Machine-learning estimates, not calculations

We ran estimated r2SCAN+rVV10 on the NiAl(110)/B-terminated aluminium diboride-type ScB2(11−21) interface (remark: this method has passed no lab check, and failed one on pairs that react) and found that its work of separation is 3.52 J/m².